1. BaSr(CO3)2 in I-4, no. 82: ML-r²SCAN max. longitudinal piezo coefficient e 0.1 C m⁻²
2. Hg3AsSe4Cl in P63mc, no. 186: ML-r2SCAN+rVV10 and r2SCAN max. longitudinal piezo coefficient e 0.2 C m⁻²
3. ZnBeSe2 in Pmn21: ML-r²SCAN max. longitudinal piezo coefficient e 0.1 C m⁻²
4. Li7NbO6 in R3, no. 146: ML-r²SCAN max. longitudinal piezo coefficient e 0.9 C m⁻²
5. Li2BeGeS4 in I-4, no. 82: ML-r2SCAN+rVV10 and r2SCAN max. longitudinal piezo coefficient e 0.2 C m⁻²
6. Fr2PbO3 in Cmc21: ML-r²SCAN max. longitudinal piezo coefficient e 0.4 C m⁻²
7. IC4N3 in Ima2, no. 46: ML-r2SCAN+rVV10 and r2SCAN max. longitudinal piezo coefficient e 0.2 C m⁻²
8. AgPmSe2 in I-42d, no. 122: ML-r²SCAN max. longitudinal piezo coefficient e 0.2 C m⁻²
9. Ti2Ru3Sb2 in R3m, no. 160: ML-r²SCAN max. longitudinal piezo coefficient e 1.2 C m⁻²
10. Cd2ScTaN4 in I-4, no. 82: ML-r²SCAN max. longitudinal piezo coefficient e 0.5 C m⁻²
11. BaHgF5 in P212121: ML-r2SCAN+U and HSE06 max. longitudinal piezo coefficient e 0.0 C m⁻²
12. ZnCd2Se3 in Imm2, no. 44: ML-r2SCAN+rVV10 and r2SCAN max. longitudinal piezo coefficient e 0.2 C m⁻²